La12Co6Te (Im-3) was studied in ML-DFT-r2SCAN, where its shear modulus equals 13.6 GPa.
amorphous scandium-germanium-sulfur (13 at.% Sc, 25 at.% Ge and 62 at.% S) was studied in ML-r²SCAN+D3 (remark: a learned potential made the glass), where its predicted gap without tail states equals 2.31 eV.
Al₂N₄TiZn (Pmn2₁, orthorhombic) was studied in ML-DFT-r2SCAN, where its shear modulus equals 92 GPa.
Within ML-DFT-r2SCAN, In₃O₆Sc (Ia3̄, cubic) is found to have a mean electron effective mass of 0.30 electron masses.
Au₆Cu₂S₁₂Si₃Sn (Cc, monoclinic) was studied in ML-DFT-r2SCAN, where its predicted band gap equals 1.30 eV.
the Pnma CaTiO₃ (100)/Pnma NdGaO₃ (100) heterointerface was studied in ML-r²SCAN+rVV10 with HSE06 band edges (remark: 4f levels left out), where its valence offset (film less substrate) equals -0.05 eV.
N₄ThY₃ (R3̄m, rhombohedral) was studied in ML-PBEsol+SOC, where its resistivity at 300 K equals 22.2 μΩ cm.
Within ML-r²SCAN with HSE06's shift, amorphous (Al₀.₉₁La₀.₀₉)₂O₃ (remark: a learned potential made the glass; this method failed a lab check) is found to have a predicted Tauc gap of 6.28 eV.
Ac₃Cu₅In₂O₁₀ (C2/m, monoclinic) was studied in ML-DFT-r2SCAN, where its predicted band gap equals 1.65 eV.
A Ca antisite on the Ge site in AsCa₁₄Ge₇InO₃₂ (Cmc2₁, orthorhombic) (in the growth environment that most promotes this defect) was studied in ML-r²SCAN with HSE06 band edges (remark: further charges may be stable), where its formation energy with Fermi level in mid gap equals 2.66 eV.
Within ML-PBEsol+U, BaLaO₄ (C2/c, monoclinic) is found to have an electronic permittivity of 4.67.
The (202̄3) surface plane of MoN₂U (P6̄m2, hexagonal) was studied in ML-DFT-r2SCAN, where its surface energy equals 1.98 J/m².
B₄FeOs (P6/mmm, hexagonal) was studied in ML-DFT-r2SCAN, where its bulk modulus equals 276 GPa.
Within ML-r²SCAN+rVV10 with HSE06 band edges, F4̄3m YNiBi (110) with a Pm3̄m LaSn₃ (100) overlayer (remark: this method failed a lab check) is found to have an electron barrier of 0.17 eV.
1L-Bi₂Te₃ in contact with ZrTe₂ was studied in ML-r²SCAN+rVV10, where its unrelaxed work of separation equals 0.25 J/m².
Within ML-r²SCAN, quasi-harmonic to first order, PbGa2O4 (Ama2) is found to have a mean linear thermal expansion at 300 K by r2SCAN of 5.7 10⁻⁶/K.